The numbers that follow are not calculations or measurements: all are machine-learned estimates of what the specified method would give. Some random noise has been added.

ML-r2SCAN work of separation (relaxed separated slabs minus the joined interface, per unit area, with the impurity on its preferred side) for TiN(001) on LaAlO₃(11-20) with 2.5 atoms of Cl per square nanometre where the two meet (remark: not checked against measurements): 0.6 J m⁻².
Going by ML-r2SCAN+rVV10, the relaxed work of separation (cost per unit area of detaching the film, with the impurity on the more favourable face) for Ba(110) in contact with ThO₂(111) across an interface containing 6.6 Mg atoms per square nanometre (remark: this method failed a lab check: a work of adhesion's change between two substrates) should be 0.83 J m⁻².
ML-r2SCAN+rVV10 relaxed separation work (lower of the values for leaving the impurity on the film or on the substrate) for the CuZn(110)/CoSi(110) stack with an amount of C equivalent to 0.17 ML between the layers (remark: this method has passed no lab check, and failed one on pairs that react): about 2.6 J m⁻².
In ML-r2SCAN, the impurity-modified work of separation associated with Nb(110) bonded to S-terminated Ti₂SC(0001) with B at 1/3 monolayer coverage in between (remark: not checked against measurements) is 2.1 J m⁻².
